Output of a DFT surrogate for known or invented materials (not first-principles results):

At the ML-DFT (r2SCAN) level, BrI in P42/ncm shows an ε∞ (r2SCAN) of 6.2.

According to ML-DFT (r2SCAN), Ti at infinite dilution in Nb has an enthalpy of solution from the pure element of 0.2 eV.